Estimates, from a fitted model

# ML-estimated volume per atom [Å³]; ML-estimated bulk modulus [GPa]; ML-estimated Debye temperature [K]
C₂S₃Br₄O₄ 22 9 151
Li₅MnCrO₂ (P4/mmm, #123) 11.6 60 505
Cs₂F₆Ta 19.6 20 176
KCeMnP₂S₈ 24 30 245
HoPbAg 24 69 226
In2Te7Cl8 31 18 153
Ca₃Zn₂P₄H₁₀Se₂₀ 21 25 204
Na₃CoGePO₇ 12.3 72 434
ZrPtHg₂ 19.0 130 186
RhFP 13.6 120 379
MnP₂F₁₂ 13.9 16 221
BiN₆Rb₂ 20 20 192
NdRu₂ClS₄ (P4/mmm, #123) 19.4 79 284
Ba₂Nd₂ZnPtO₈ 14.6 130 352
KC₃O₅Cl₂H₇ 11.8 12 263
LiCd₀.₄Ge₁.₆O₄ 11.6 100 435
CoH₄CAsO₄ 10.5 28 318
Li3Mg2PN4 9.9 100 735
Ca₂PtScO₆ 11.7 170 487
CuH5C2S4Br 15.4 13 223
Ga₂GeO₅ 11.8 130 524
Ca₂TlC 24 48 243
Ba₂NiH₂I₂BrO₂ 23 24 165
ZnCuF₄ 11.4 90 392
ScSiTi 18.0 100 471
Sc₂Mo₃BrO₉ 13.5 100 415
Al₂SiPbSe₆ 25 33 202
FeCoCl₄ 22 25 215
K₃B₅SO₈ 13.7 47 431
YbSnBiO₅ (Pbca, #61) 13.7 120 364
Tm₂Ca₂TiO₇ 12.7 140 486
BaMg 41 16 172